compound; theory; remark; conduction band offset (insulator minus the semiconductor) [eV]
single-layer WS2/a-Mg0.6Nb0.4O1.6 interface; ML-r²SCAN with hybrid band edges; "a learned potential made the glass; this method failed a lab check"; 1.51
SiGe/a-Hf0.6Sc0.4O1.8 interface; ML-r²SCAN with hybrid band edges, after melting in r²SCAN; this method failed a lab check; 2.05
GaAs/a-ScS1.09N0.27 interface; ML-r²SCAN with hybrid band edges; "a learned potential made the glass; this method failed a lab check"; 0.97
4H-SiC/a-Mg0.8P0.2O1.3 interface; ML-r²SCAN with hybrid band edges; "a learned potential made the glass; this method failed a lab check"; 1.10
amorphous Zr0.9Ga0.1O1.95 on GaN; ML-r²SCAN with hybrid band edges; "a learned potential made the glass; this method failed a lab check"; 1.36
Ga2AsP/a-Tb0.8Si0.2O1.6 interface; ML-r²SCAN with hybrid band edges; "a learned potential made the glass; this method failed a lab check; 4f levels left out"; 1.78
GaP/a-Ca0.7Be0.3O interface; ML-r²SCAN with hybrid band edges; "a learned potential made the glass; this method failed a lab check"; 1.21
GaN/a-Ge0.7In0.3O1.85 interface; ML-r²SCAN with hybrid band edges; "a learned potential made the glass; this method failed a lab check"; -0.20
GaN/a-Nb0.7Ti0.3O2.35 interface; ML-r²SCAN with hybrid band edges; "a learned potential made the glass; this method failed a lab check"; 0.75
single-layer WS2/a-Hf0.7Sn0.3O1.71N0.19 interface; ML-r²SCAN with hybrid band edges; "a learned potential made the glass; this method failed a lab check"; 0.67
amorphous Sc0.8Nb0.2O1.7 on 3C-SiC; ML-r²SCAN with hybrid band edges; "a learned potential made the glass; this method failed a lab check"; 1.85
amorphous P0.8La0.2O2.3 on InAs; ML-r²SCAN with hybrid band edges; "a learned potential made the glass; this method failed a lab check"; 5.11